Learned estimates of DFT results for possibly hypothetical materials (not simulated directly).

ML-r2SCAN+rVV10 predicts that ordered Cs0.5K0.5Cl (R-3m) has an electron band mass of 0.44 m0.
ML-r2SCAN+U+rVV10 predicts that a (-111)-oriented surface of In2TaScCl8 (P-1) (from the bulk band edges) has an ionization potential (IP) of 5.37 eV.
ML-r2SCAN predicts that Si in dilute solid solution in Pt (P6/mmm) has a heat of solution with respect to the pure elemental solute of -1.51 eV.
ML-r2SCAN gives Cd2MnSi2O8 (C2/m) a rigidity modulus of 47.7 GPa.
ML-r2SCAN+rVV10 predicts that LiNbCu2Ge3Mo2O15 (I-4m2) has an estimated E_gap of 0.26 eV.
ML-r2SCAN+rVV10 gives In6ScGe2 (Amm2) an estimated E_gap of 0.00 eV.
ML-HSEsol gives BAl3Sb4 (P-43m) an electronic dielectric constant of 11.0.
ML-r2SCAN gives KTlH2Cl4 (Cmc2_1) an estimated E_gap of 4.56 eV.
ML-r2SCAN+rVV10 gives the Tl(0001)/Pt2Si(100) (ThH2 structure) interface (remark: this method failed a lab check) a work of separation of 1.78 J/m².
ML-r2SCAN predicts that the (031) surface of LiSrLaO3 (Pnma) (from the bulk band edges) has an ionization potential (IP) of 4.51 eV.
ML-r2SCAN+rVV10 gives Mo2N(001) [I4_1/amd]/KHgF3(100) [Pm-3m] (remark: this method failed a lab check) a work of separation of 3.08 J/m².
ML-HSE06+SOC gives Zn0.875Cd0.125S/Al0.1875Ga0.8125As0.3125P0.6875 on GaAs(001) (remark: this method failed a lab check) an Ec(Al0.1875Ga0.8125As0.3125P0.6875) - Ec(Zn0.875Cd0.125S) of 0.14 eV.